Estimated by a model fitted to DFT

* NaCl(100) (Fm$\bar{3}$m) covered by PtSb(10$\bar{1}$1) (P6$_{3}$/mmc): estimated r²SCAN+rVV10 (remark: this method failed a lab check: work of separation) interface separation energy 0.42 J/m^2
* PtS$_{2}$(0001) (P$\bar{3}$m1) covered by CoGa(110) (Pm$\bar{3}$m): estimated r²SCAN+rVV10 (remark: this method failed a lab check: work of separation) interface separation energy 0.94 J/m^2
* Pnma NiSi(001) on P-3m1 MgAl2C2(10-11): estimated r²SCAN+rVV10 (remark: this method failed a lab check: work of separation) interface separation energy 2.2 J/m^2
* P63/mmc Os(10-10) on I4/mcm Ta2B(211): estimated r²SCAN+rVV10 interface separation energy 6.19 J/m^2
* AgAlO$_{2}$(10$\bar{1}$0) (P6$_{3}$/mmc) covered by Sb$_{2}$Se$_{3}$(100) (Pnma): estimated r²SCAN+rVV10 interface separation energy 0.35 J/m^2
* AlAs(110) (F$\bar{4}$3m) covered by Ga$_{2}$AsP(100) (P$\bar{4}$m2) [zincblende (110)]: estimated r²SCAN+rVV10 interface separation energy 1.97 J/m^2
* Fm-3m HgPo(100) on F-43m ScAuSn(100): estimated r²SCAN+rVV10 (remark: this method failed a lab check: work of separation) interface separation energy 1.69 J/m^2
* Fm-3m NdS(100) on I4/mmm MoSi2(001): estimated r²SCAN+rVV10 interface separation energy 1.69 J/m^2
* Ru$_{5}$Si$_{3}$(100) (Pbam) covered by LaRh(010) (Cmcm): estimated r²SCAN+rVV10 interface separation energy 2.93 J/m^2
* KF(100) (Fm$\bar{3}$m) covered by TiO$_{2}$(112) (I4$_{1}$/amd): estimated r²SCAN+rVV10 interface separation energy 0.38 J/m^2
* Ba$_{4}$Ta$_{2}$O$_{9}$(0001) (P6$_{3}$/m) covered by LiI(110) (Fm$\bar{3}$m): estimated r²SCAN+rVV10 interface separation energy 0.28 J/m^2
* Ba(110) on YPO4(100) (zircon structure): estimated r²SCAN+rVV10 (remark: this method failed a lab check: a work of adhesion's change between two substrates) work of interfacial separation per unit area 0.94 J/m^2